# Properties predicted by machine learning for materials that may not exist (not calculations)

At the ML-PBEsol level, Cr₇Ir (Im3̄m, No. 229) shows a resistivity at 300 K of 36 μΩ cm.

According to ML-PBEsol, TiTa₆W₅ (P2/m, No. 10) has a resistivity at 300 K of 17 μΩ cm.

According to ML-PBEsol, Mg₃Hf₂In₃ (Pmmm, No. 47) has a resistivity at 300 K of 13 μΩ cm.

At the ML-r²SCAN level, ScTa3B8 (P6/mmm) shows a resistivity at 300 K of 9 μΩ cm.

At the ML-r²SCAN level, Hf16CuSi12Ni3 (P4mm) shows a resistivity at 300 K of 49 μΩ cm.

According to ML-PBEsol, Cu₆ZnIn (P6̄m2, No. 187) has a resistivity at 300 K of 5 μΩ cm.

According to ML-r²SCAN, Al2Si (I4/mcm) has a resistivity at 300 K of 6 μΩ cm.

According to ML-r²SCAN, Lu₃Cu₃Ag₄Sn₄Au₁₂ (Immm, No. 71) has a resistivity at 300 K of 27 μΩ cm.

At the ML-r²SCAN level, SmNiIn₅ (P4/mmm, No. 123) shows a resistivity at 300 K of 14 μΩ cm.

According to ML-r²SCAN, YAlSe₂ (P3̄m1, No. 164) has a resistivity at 300 K of 64 μΩ cm.

At the ML-r²SCAN level, Si₁₃N₂ (R3̄m, No. 166) shows a resistivity at 300 K of 51 μΩ cm.

At the ML-r²SCAN level, Ir₄Zn₃Sb (I4/mmm, No. 139) shows a resistivity at 300 K of 5 μΩ cm.

At the ML-r²SCAN level, YPtSi (Pnma, No. 62) shows a resistivity at 300 K of 35 μΩ cm.

According to ML-PBEsol + spin-orbit coupling, YPtSn3 (I4mm) has a resistivity at 300 K of 37 μΩ cm.

According to ML-PBEsol, MoC (P6̄m2, No. 187) has a resistivity at 300 K of 8 μΩ cm.

At the ML-r²SCAN level, Ba₃Sr₃Ca₁₄Hg₈ (P6̄m2, No. 187) shows a resistivity at 300 K of 105 μΩ cm.